# A fitted model's guesses for materials that may not exist (not calculations)

| crystal | theory | unrelaxed separation energy per unit area [J m-2] |
|---|---|---|
| monolayer MoSi2N4 on Pb(110) | ML-r²SCAN+rVV10 | 0.29 |
| monolayer ZrNCl contacted by Td-WTe$_{2}$ | ML-r²SCAN+rVV10 | 0.22 |
| monolayer ZrSe$_{2}$ contacted by Cu(111) | ML-r²SCAN+rVV10 | 1.04 |
| monolayer MoSe$_{2}$ contacted by ZrSiSe | ML-r²SCAN+rVV10 | 0.29 |
| monolayer InSe contacted by In(101) | ML-r²SCAN+rVV10 | 0.35 |
| monolayer GeS contacted by Al(111) | ML-r²SCAN+rVV10 | 0.58 |
| monolayer BiOCl contacted by Y(0001) | ML-r²SCAN+rVV10 | 4.95 |
| monolayer MoSi2N4 on Cd(0001) | ML-r²SCAN+rVV10 | 0.35 |
| monolayer ZrS$_{3}$ contacted by NbS$_{2}$ | ML-r²SCAN+rVV10 | 0.28 |
| monolayer ZrSe2 on Bi(0001) | ML-r²SCAN+rVV10 | 0.33 |
| monolayer WS2 on Fe(110) | ML-r²SCAN+rVV10 | 1.38 |
| monolayer GeS contacted by Pt(100) | ML-r²SCAN+rVV10 | 3.13 |